Machine-learning estimates, not calculations

{"compound": "Pm3̄m PaIr₃ (100)/P3̄m1 CaMg₂Bi₂ (0001)", "method": "surrogate r2SCAN+rVV10", "remark": "this method failed a lab check: work of separation", "work of separation [J/m2]": 2.7}
{"compound": "R3̄c Cr₂O₃ (011̄2)/Fm3̄m Cs₂ZrCl₆ (100)", "method": "surrogate r2SCAN+rVV10", "work of separation [J/m2]": 0.3}
{"compound": "P4/mmm MnPd (110)/Pnma Sr₃SiO (001)", "method": "surrogate r2SCAN+rVV10", "remark": "this method failed a lab check: work of separation", "work of separation [J/m2]": 1.4}
{"compound": "Sc (0001)/MnP-structured NiSi (011) interface", "method": "surrogate r2SCAN+rVV10", "remark": "this method has passed no lab check, and failed one on pairs that react", "work of separation [J/m2]": 4}
{"compound": "Ba (110)/SiC (112̄0) (4H type) interface", "method": "surrogate r2SCAN+rVV10", "remark": "this method failed its lab check", "work of separation [J/m2]": 1.9}
{"compound": "Pm3̄m ZrRh₃ (111)/Fm3̄m Pd (111)", "method": "surrogate r2SCAN+rVV10", "work of separation [J/m2]": 4.6}
{"compound": "P6₃mc CdS (112̄0)/I4₁/a ZrGeO₄ (001)", "method": "surrogate r2SCAN+rVV10", "work of separation [J/m2]": 0.7}
{"compound": "Fe (110)/bismite-structured Bi₂O₃ (010) interface", "method": "surrogate r2SCAN+rVV10", "remark": "this method failed a lab check: a work of adhesion's change between two substrates", "work of separation [J/m2]": 1.3}
{"compound": "P4/mmm NbRu (101)/C2/m In₂Ge₂O₇ (110)", "method": "surrogate r2SCAN+rVV10", "remark": "this method failed a lab check: work of separation", "work of separation [J/m2]": 2.6}
{"compound": "Fd3̄m Bi₂Ru₂O₇ (100)/Fd3̄m MgCu₂ (100)", "method": "surrogate r2SCAN+rVV10", "work of separation [J/m2]": 3.3}
{"compound": "Fm3̄m TiN (100)/P6/mmm HfB₂ (101̄1)", "method": "surrogate r2SCAN+rVV10", "work of separation [J/m2]": 2}
{"compound": "P3̄m1 Zr₅Te₆ (112̄0)/Fm3̄m Au (110)", "method": "surrogate r2SCAN+rVV10", "work of separation [J/m2]": 2}
{"compound": "Im3̄m Li (100)/P4₂/mnm Ti₂N (111)", "method": "surrogate r2SCAN+rVV10", "work of separation [J/m2]": 1.7}
{"compound": "P6/mmm LaCu₂ (101̄1)/R3̄m RbHoSe₂ (0001)", "method": "surrogate r2SCAN+rVV10", "remark": "this method failed a lab check: work of separation", "work of separation [J/m2]": 0.4}
{"compound": "P6₃/mmc ZrNi₃ (101̄0)/Fd3̄m YNi₂ (111)", "method": "surrogate r2SCAN+rVV10", "work of separation [J/m2]": 3.9}
{"compound": "I4/mcm CsN₃ (100)/C2/c YNbO₄ (221̄)", "method": "surrogate r2SCAN+rVV10", "work of separation [J/m2]": 0.8}
{"compound": "P6₃mc ZnO (0001)B/R3̄m Th₃N₄ (0001)", "method": "surrogate r2SCAN+rVV10", "work of separation [J/m2]": 1.9}
{"compound": "P6̄2m TaN (101̄0)/Fm3̄m SrO (100)", "method": "surrogate r2SCAN+rVV10", "remark": "this method failed a lab check: work of separation", "work of separation [J/m2]": 1.9}
{"compound": "Fm3̄m NiSi₂ (110)/Pm3̄m Cu₃Au (111)", "method": "surrogate r2SCAN+rVV10", "work of separation [J/m2]": 2.6}
{"compound": "P6/mmm NbB₂ (0001)/Pm3̄m Sr₃BiN (110)", "method": "surrogate r2SCAN+rVV10", "remark": "this method failed a lab check: work of separation", "work of separation [J/m2]": 1.3}
{"compound": "P4/mcc NbTe4(100) on I-42m V3S(110)", "method": "surrogate r2SCAN+rVV10", "work of separation [J/m2]": 1.4}
{"compound": "Cmcm NiB (010)/Cmce Ga (111)", "method": "surrogate r2SCAN+rVV10", "work of separation [J/m2]": 2.2}
{"compound": "P4₂/mnm IrO₂ (101)/Pm3̄m HfRu (100)", "method": "surrogate r2SCAN+rVV10", "work of separation [J/m2]": 6.1}
{"compound": "Cmcm YGe₃ (021)/Fm3̄m SrO (100)", "method": "surrogate r2SCAN+rVV10", "remark": "this method failed a lab check: work of separation", "work of separation [J/m2]": 0.7}